Estimates, from a fitted model

# ML-estimated Poisson's ratio; ML-estimated average atomic volume [Å³]
Zr2Ga2InBi (I-42d): 0.26 21.0
Nb<sub>5</sub>Ni<sub>4</sub>: 0.31 14.53
Er<sub>7</sub>C<sub>2</sub>I<sub>12</sub>N<sub>0.96</sub>Ge<sub>0.04</sub>: 0.27 32.9
Ti<sub>4</sub>InN<sub>3</sub>: 0.23 11.89
Ca<sub>3</sub>Cr<sub>4</sub>O<sub>9</sub>: 0.27 11.13
Ca<sub>2</sub>Tm<sub>2</sub>H<sub>4</sub>S<sub>7</sub>: 0.27 18.32
Ti2Nb3C2S3 (Fm-3m): 0.25 14.24
Sr3Sm6Ga8O24: 0.28 12.37